Surrogate-model predictions

rhombohedral Bi₃Se₄(0001) on hexagonal InGaO₃(0001)
functional: estimated r2SCAN+rVV10
remark: this method failed a lab check: work of separation
W_sep: 0.3 J/m^2

P63/mcm Y5Si3(0001) on R-3c Ga2O3(0001)
functional: estimated r2SCAN+rVV10
remark: this method failed a lab check: work of separation
W_sep: 3.1 J/m^2

hexagonal Ru₂B₃(101̄2) on hexagonal MoSe₂(0001)
functional: estimated r2SCAN+rVV10
remark: this method failed a lab check: work of separation
W_sep: 0.9 J/m^2

L12 VIr₃(110) on tetragonal Si₃Ge(110) [diamond structure (100)]
functional: estimated r2SCAN+rVV10
remark: this method failed a lab check: work of separation
W_sep: 4.2 J/m^2

I4/mmm TiAl3(001) on P6/mmm YGa2(10-11)
functional: estimated r2SCAN+rVV10
W_sep: 2.6 J/m^2

orthorhombic Ba₂ZnAs₂(010) on orthorhombic SrSi₆N₈(100)
functional: estimated r2SCAN+rVV10
W_sep: 1.7 J/m^2

MAX-phase Ti₂AlN(0001) on tetragonal Sn(100)
functional: estimated r2SCAN+rVV10
W_sep: 3.3 J/m^2

fcc Au(100) on cubic TiW(100) [bcc (100)]
functional: estimated r2SCAN+rVV10
W_sep: 3.9 J/m^2

cuprite Cu₂O(110) on monoclinic Cu₂SiS₃(010)
functional: estimated r2SCAN+rVV10
W_sep: 1.1 J/m^2

P4/mmm FeNi(100) on Cmcm YSi(001)
functional: estimated r2SCAN+rVV10
W_sep: 2.8 J/m^2

trigonal TiTe₂(0001) on rhombohedral Ga₂O₃(0001)
functional: estimated r2SCAN+rVV10
remark: this method failed a lab check: work of separation
W_sep: 0.4 J/m^2

cubic LaSe(100) on bcc Ta(110)
functional: estimated r2SCAN+rVV10
W_sep: 2 J/m^2

rhombohedral Bi₄Se₃(0001) on hexagonal CdSe(0001)B
functional: estimated r2SCAN+rVV10
remark: this method failed a lab check: work of separation
W_sep: 0.5 J/m^2

P63/mmc MnAs(10-10) on I41/amd YSi2(001)
functional: estimated r2SCAN+rVV10
W_sep: 1.6 J/m^2

B2 ErMg(100) on cubic NiMnSb(100)
functional: estimated r2SCAN+rVV10
W_sep: 3.2 J/m^2

β-ThCl₄(001) on tetragonal PbTiO₃(100)
functional: estimated r2SCAN+rVV10
W_sep: 0.6 J/m^2

C2/m Pt3Si(11-1) on R-3 NaBiO3(0001)
functional: estimated r2SCAN+rVV10
remark: this method failed a lab check: work of separation
W_sep: 2.1 J/m^2

orthorhombic CoGe₂(110) on hexagonal MoS₂(0001)
functional: estimated r2SCAN+rVV10
remark: this method failed a lab check: work of separation
W_sep: 0.8 J/m^2

LiGaO₂(100) covered by K(110)
functional: estimated r2SCAN+rVV10
remark: this method failed a lab check: a work of adhesion's change between two substrates
W_sep: 1.1 J/m^2

cubic TiN(100) on cubic ScAuSn(100)
functional: estimated r2SCAN+rVV10
remark: this method failed a lab check: work of separation
W_sep: 1.1 J/m^2

LaGaO₃(120) covered by Pb(001)
functional: estimated r2SCAN+rVV10
remark: this method failed a lab check: a work of adhesion's change between two substrates
W_sep: 0.5 J/m^2

orthorhombic TiSi(110) on cubic FeNi₃(100)
functional: estimated r2SCAN+rVV10
W_sep: 4.4 J/m^2

orthorhombic Pt₃Ge₂(100) on cubic Ca(111)
functional: estimated r2SCAN+rVV10
W_sep: 3.2 J/m^2

cubic Ta₃Al₂C(110) on trigonal Zr₅Te₆(112̄0)
functional: estimated r2SCAN+rVV10
W_sep: 2.5 J/m^2

tetragonal Ta₂B(001) on rock-salt NiO(100)
functional: estimated r2SCAN+rVV10
remark: this method failed a lab check: work of separation
W_sep: 2 J/m^2

cubic LuS(100) on cubic CoSi₂(111)
functional: estimated r2SCAN+rVV10
W_sep: 2 J/m^2

δ-NbN(100) on antiperovskite Na₃OCl(100)
functional: estimated r2SCAN+rVV10
remark: this method failed a lab check: work of separation
W_sep: 1.8 J/m^2

V(110) on Zr-ended CaZrO3(010) (orthorhombic perovskite structure)
functional: estimated r2SCAN+rVV10
remark: this method failed a lab check: a work of adhesion's change between two substrates
W_sep: 2.2 J/m^2

β-Ta₂N(0001) on rhombohedral AlF₃(0001)
functional: estimated r2SCAN+rVV10
remark: this method failed a lab check: work of separation
W_sep: 1.5 J/m^2

P42/mnm MoO2(100) on P4/mmm MnPt(101)
functional: estimated r2SCAN+rVV10
W_sep: 1.8 J/m^2

β′-NbRu(101) on orthorhombic Hf₃AlN(010)
functional: estimated r2SCAN+rVV10
W_sep: 4.5 J/m^2

cubic RbCaF₃(100) on cubic K₂O(110)
functional: estimated r2SCAN+rVV10
W_sep: 1.1 J/m^2